Formula  Theory  Interface energy [J/m²]
Ag3Sn on Ge(001)  ML-r2SCAN  0.69
TiNi on GaP(110)  ML-r2SCAN  -0.14
film of Hf on SiGe (001)  ML-r2SCAN  -0.95
film of ZrZn on CdSe (0001)  ML-r2SCAN  -0.43
film of Ni₂Ga₃ on CdZnTe₂ (110)  ML-r2SCAN  1.10
film of HfN on BeTe (001)  ML-r2SCAN  0.65
ZrRu2 on Ge(001)  ML-r2SCAN  0.33
film of Pd on InAlAs₂ (001)  ML-r2SCAN  -1.38
film of Al on ZnO (0001̄)  ML-r2SCAN  -5.69
film of ZrGa₂ on AlP (001)  ML-r2SCAN  0.82
film of Hf on In₂AsP (001)  ML-r2SCAN  -1.05
film of Co on BAs (001)  ML-r2SCAN  1.96